# Machine-learning estimates for real and hypothetical materials (not simulated directly)

Within ML-RPBE, a (011) slab of cobalt platinum silicide (CoPtSi₂) (P2₁/m, monoclinic) is found to have a RPBE ΔE_ads(*H) of -0.52 eV.

The (110) surface of Ba3Ta2O8 (C2/c) was studied in ML-r²SCAN, where its F adsorption energy (r2SCAN) equals 0.68 eV.

Within ML-r²SCAN, the (101) surface of TiOsAs (Pnma) is found to have an OH adsorption energy (r2SCAN) of -1.70 eV.

Within ML-RPBE, Y₄SiSe₃(114) (I4/mmm, tetragonal) is found to have an adsorption energy of CO calculated with the RPBE functional of -0.71 eV.

A (101) slab of Pd₄AgTl₃ intermetallic (P4/mmm, tetragonal) was studied in ML-RPBE, where its RPBE ΔE_ads(*N) equals 2.00 eV.

A (110) slab of Ca₆Ag₅Al intermetallic (Immm, orthorhombic) was studied in ML-r²SCAN, where its N adsorption energy (r2SCAN) equals -1.05 eV.

A (101̄) slab of Y₂Ir₂Cu intermetallic (C2/c, monoclinic) was studied in ML-RPBE, where its RPBE ΔE_ads(*C) equals 1.87 eV.

iron(III) tantalate(110) (P4̄2₁m, tetragonal) was studied in ML-RPBE, where its RPBE ΔE_ads(*H) equals -0.98 eV.

Within ML-RPBE, the (001) surface of Mg2IrO4 (Pbam) is found to have a RPBE ΔE_ads(*N) of 2.12 eV.

A (100) slab of yttrium nickel telluride (Y₃NiTe) (C2/m, monoclinic) was studied in an ML model of the study of adsorption in HSE06+D4 (starting from r2SCAN's structures), where its adsorption energy ΔE_H calculated with HSE06+D4 equals -1.16 eV.

Within an ML model of the study of adsorption in HSE06+D4 (starting from r2SCAN's structures), a (022̄1) slab of tantalum niobium iron arsenide (Ta₂Nb₃Fe₆As₃) (R3̄, rhombohedral) is found to have an adsorption energy ΔE_Cl calculated with HSE06+D4 of -2.63 eV.

Within an ML model of the study of adsorption in HSE06 (starting from r2SCAN's structures), the (310) surface of SrLa4Ni2N5 (I4/mmm) is found to have a DFT-HSE06 adsorption energy of atomic hydrogen of -0.93 eV.

Within ML-RPBE, a (101̄) slab of Hf₄Ta₂In₅ intermetallic (P2/m, monoclinic) is found to have a RPBE ΔE_ads(*H) of -0.47 eV.

A (110) slab of molybdenum technetium aluminum silicide (MoTc₄AlSi₂) (I4/mcm, tetragonal) was studied in ML-r²SCAN, where its H₂O adsorption energy (r2SCAN) equals -0.65 eV.

A (131) slab of hafnium titanium telluride (Hf₅TiTe₄) (Cmmm, orthorhombic) was studied in an ML model of the study of adsorption in HSE06 (starting from r2SCAN's structures), where its DFT-HSE06 adsorption energy of atomic sulfur equals -2.65 eV.

Within an ML model of the study of adsorption in HSE06+D4 (starting from r2SCAN's structures), a (100) slab of gallium aluminum phosphide (Ga₃AlP₄) (P4̄3m, cubic) is found to have an adsorption energy ΔE_H calculated with HSE06+D4 of 0.17 eV.

Within ML-r²SCAN, a (111) slab of MnGa₅CoCu₄ intermetallic (P4/mmm, tetragonal) is found to have a H adsorption energy (r2SCAN) of -0.23 eV.

A (201̄) slab of Li₃MgGa₂ intermetallic (C2/m, monoclinic) was studied in ML-RPBE, where its RPBE ΔE_ads(*N) equals -0.12 eV.

SnZn₂GeSb₄(010) (Pc, monoclinic) was studied in an ML model of the study of adsorption in HSE06 (starting from r2SCAN's structures), where its DFT-HSE06 adsorption energy of atomic sulfur equals 0.04 eV.

Within an ML model of the study of adsorption in HSE06+D4 (starting from r2SCAN's structures), a (100) slab of potassium nickel neptunium sulfide (K₂Ni₂NpS₄) (C2/m, monoclinic) is found to have an adsorption energy ΔE_O calculated with HSE06+D4 of 1.18 eV.

Within ML-RPBE, a (101̄0) slab of manganese cobalt germanide (MnCoGe) (P6₃/mmc, hexagonal) is found to have a RPBE ΔE_ads(*Cl) of -1.01 eV.

iron platinum(001) (Pmma, orthorhombic) was studied in an ML model of the study of adsorption in HSE06 (starting from r2SCAN's structures), where its DFT-HSE06 adsorption energy of atomic oxygen equals 0.48 eV.

Within ML-r²SCAN, the (100) surface of Sc3Zn (Pm-3m) is found to have a S adsorption energy (r2SCAN) of -3.88 eV.

Nb₄SeS₃N₄(0001) (P3̄m1, trigonal) was studied in ML-r²SCAN, where its F adsorption energy (r2SCAN) equals 1.12 eV.